Approximate values: calculated results with some random noise added.

Question: For W Σ9(114) GB + Si_i (site 1) + C_i (site 3), what is the segregation energy per defect in approximate r2SCAN? Answer: -1.93 eV.
Evaluating the work of separation for the Pt₂B(0001)/TiSi(110) interface with approximate r2SCAN+rVV10 gives about 4.20 J/m².
Next is a TiSi₂(111) [Fddd] contact on monoclinic ZrO₂(111̄) (remark: this method failed a lab check: a barrier's change between two metals on one substrate), where approximate r2SCAN+rVV10 with HSE06 band edges puts the hole barrier at 4.31 eV.
Approximate PBE0 puts the binding energy (positive if they attract) (Sr_Hf(-2) + Y_Hf(-1) → Sr_Hf–Y_Hf(-3)) for an Y–Sr defect pair (Y_Hf–Sr_Hf) in ordered Hf₀.₅Zr₀.₅O₂ (Pc, #7, ordered mixed crystal) at about -0.72 eV.
The entry for Cl on S's site next to Cl on S's site in 2H-MoS2 (P63/mmc) (remark: Cl_S–Cl_S(+2) has its parts in two layers) records the approximate r2SCAN transition level above valence band (+2/+1) as 0.35 eV.
Our approximate HSE06 estimate of the metastable transition level above valence band (-1/-2) for an O–Al defect pair (Oᵢ–Al_Y) in cubic yttrium oxide (Ia3̄, #206) is 1.82 eV.
Note that the approximate r2SCAN+rVV10 with HSE06 band edges hole barrier from the lower sheet into the upper for the WTe₂/MoₓW₁₋ₓTe₂ (x = 0.25) vdW heterojunction (remark: this method failed a lab check: barrier for holes) is -0.46 eV.
Q: What is the approximate r2SCAN+rVV10 with HSE06 band edges valence offset (film less substrate) for the KCl(100)/Mg₂SiO₄(010) heterointerface? A: 0.5 eV.
Method: approximate r2SCAN; property: binding energy (positive if they attract) (Ti_Si(0) + N_i(+1) → Ti_Si–N_i(+1)); structure: a N–Ti defect pair (Nᵢ–Ti_Si) in 4H-silicon carbide (P6₃mc, #186) (remark: Ti_Si–N_i can rearrange into a lower defect; N_i can rearrange into a lower defect); value: 0.3 eV.
This section concerns the O-doped Ru (112̄4) GB (interstitial site 2), whose segregation energy per defect in approximate r2SCAN (VASP, on a learned potential's structure, cutoff ev: 450, mesh ang: 32, semicore: True) is about -1.42 eV.
Applied to a solid solution of hafnium in palladium at a temperature of 900 K, approximate r2SCAN gives the free energy of segregation to grain boundaries as -0.06 eV.
